These calculated values have been blurred a little, so none is exact

Task: estimate the approximate HSE result for a complex of a tantalum atom occupying a hafnium lattice site and a strontium atom occupying a hafnium lattice site in ordered Hf0.5Zr0.5O2 (space group Pc) (alloy with ordered site occupancy) (remark: the host may rearrange around Sr_Hf–Ta_Hf(+1)).
Answer: ε(+/-) − E_v 0.64 eV

Task: estimate the approximate HSE result for In on Si's site next to S on Si's site in diamond cubic Si (space group Fd-3m).
Answer: ε(+/0) − E_v 0.92 eV

Q: What does approximate HSE give for a complex of a magnesium atom occupying a boron lattice site and a beryllium atom occupying a boron lattice site in c-BN?
A: The acceptor ionization energy (0/-) is 0.42 eV.

Task: estimate the approximate HSE result for Na on Ca's site next to O on F's site in CaF2 (space group Fm-3m) (remark: the host may rearrange around Na_Ca–O_F(+1); the host may rearrange around Na_Ca–O_F(0)).
Answer: ε(+/0) − E_v 1.87 eV

Q: What does approximate HSE give for a complex of an interstitial fluorine atom and a carbon interstitial in 4H-SiC?
A: The ε(-/2-) − E_v is 3.22 eV.

Task: estimate the approximate HSE result for a complex of substitutional magnesium and substitutional germanium in cubic diamond (C).
Answer: ε(-/2-) − E_v 4.51 eV

Task: estimate the approximate HSE result for Ca on Zr's site next to Si on Zr's site in monoclinic ZrO2 (space group P21/c) (remark: some electrons of Ca_Zr–Si_Zr(-3) may be the host's own).
Answer: ε(2-/3-) − E_v 4.94 eV

Task: estimate the approximate HSE result for a complex of a sulfur atom occupying an oxygen lattice site and a sodium atom occupying a zinc lattice site in ZnO.
Answer: ε(+/-) − E_v 0.67 eV

Task: estimate the approximate HSE result for a complex of a vacant germanium site and an arsenic atom occupying a silicon lattice site in zinc blende Si0.5Ge0.5 (space group F-43m) (alloy with ordered site occupancy) (remark: As_Si–v_Ge(+1) can rearrange into a lower defect; As_Si–v_Ge(0) can rearrange into a lower defect; at or just beyond a band edge in HSE06).
Answer: ε(+/0) − E_v 0.3 eV

Q: What does approximate HSE give for a complex of a vacant oxygen site and a phosphorus atom occupying a silicon lattice site in α-quartz SiO2 (remark: the host may rearrange around P_Si–v_O(+2))?
A: The ε(2+/+) − E_v is 1.82 eV.

Q: What does approximate HSE give for a complex of a chlorine atom occupying a tellurium lattice site and a chlorine atom occupying a tellurium lattice site in CdTe (remark: the host may rearrange around Cl_Te–Cl_Te(0))?
A: The ε(2+/0) − E_v is 1.21 eV.

Q: What does approximate HSE give for a complex of a vacant aluminum site and a silicon atom occupying an aluminum lattice site in alpha-Al2O3 (remark: Si_Al–v_Al(-4) may not be converged; Si_Al–v_Al can rearrange into a lower defect)?
A: The ε(2-/4-) − E_v is 7.92 eV.